Surrogate-model predictions

Formula & Symmetry & System & Method & Remark & Result \\
\hline
theta-Al$_{2}$O$_{3}$ & C2/m, no. 12 & pair made of a chlorine interstitial and iodine substituting for oxygen (Cl$_{\mathrm{i}}$–I$_{\mathrm{O}}$) & surrogate HSE06 hybrid DFT & shallow levels aren't counted & trap level E$_{t}$ − E$_{v}$ (3+/2+) 0.02 eV \\
cubic Y$_{2}$O$_{3}$ & Ia$\bar{3}$, no. 206 & pair made of a nitrogen interstitial and potassium substituting for yttrium (N$_{\mathrm{i}}$–K$_{\mathrm{Y}}$) & ML-estimated HSE06 hybrid DFT & shallow levels aren't counted & trap level E$_{t}$ − E$_{v}$ (3-/4-) 4.79 eV \\
Si & - & pair made of substitutional bromine and substitutional beryllium (BrSi–BeSi) & ML-HSE06 hybrid DFT & shallow levels aren't counted & trap level E$_{t}$ − E$_{v}$ (+/0) 0.9 eV \\
ZrSiO$_{4}$ & I4$_{1}$/amd, no. 141 & pair made of scandium substituting for zirconium and lithium substituting for zirconium (ScZr–LiZr) & ML-estimated HSE06 hybrid DFT & shallow levels aren't counted & trap level E$_{t}$ − E$_{v}$ (+/0) 0.47 eV \\
GaN & - & pair made of a beryllium interstitial and silicon substituting for gallium (Be$_{\mathrm{i}}$–Si$_{\mathrm{Ga}}$) & ML-predicted HSE06 hybrid DFT & shallow levels aren't counted & trap level E$_{t}$ − E$_{v}$ (3+/+) 2.81 eV \\
4H-SiC & - & pair made of an oxygen interstitial and hafnium substituting for carbon (O$_{\mathrm{i}}$–Hf$_{\mathrm{C}}$) & ML-HSE06 hybrid DFT & shallow levels aren't counted & trap level E$_{t}$ − E$_{v}$ (2+/+) 1.09 eV \\
monoclinic ZrO2 & P21/c & K on Zr's site next to Nb on Zr's site & surrogate HSE06 hybrid DFT & shallow levels aren't counted & trap level E$_{t}$ − E$_{v}$ (2+/0) 0.88 eV \\
sinoite (Si$_{2}$N$_{2}$O) & - & pair made of indium substituting for silicon and chlorine substituting for nitrogen (InSi–ClN) & estimated HSE06 hybrid DFT & shallow levels aren't counted & trap level E$_{t}$ − E$_{v}$ (+/-) 4.36 eV \\
rutile (TiO$_{2}$) & - & pair made of a cobalt interstitial and the titanium vacancy (Co$_{\mathrm{i}}$–V$_{\mathrm{Ti}}$) & ML-HSE06 hybrid DFT & shallow levels aren't counted & trap level E$_{t}$ − E$_{v}$ (-/2-) 1.43 eV \\
HfZrO$_{4}$ & Pc, no. 7 & pair made of scandium substituting for hafnium and antimony substituting for zirconium (ScHf–SbZr), long-range-ordered alloy & surrogate HSE06 hybrid DFT & shallow levels aren't counted & trap level E$_{t}$ − E$_{v}$ (+/0) 0.56 eV \\
bixbyite In2O3 & Ia-3 & Ca on In's site next to interstitial F & surrogate HSE06 hybrid DFT & shallow levels aren't counted & trap level E$_{t}$ − E$_{v}$ (-/2-) 1.56 eV \\
InGaZnO$_{4}$ & P2/m, no. 10 & pair made of yttrium substituting for indium and magnesium substituting for zinc (YIn–MgZn), long-range-ordered alloy & ML-HSE06 hybrid DFT & shallow levels aren't counted & trap level E$_{t}$ − E$_{v}$ (+/0) 0.03 eV \\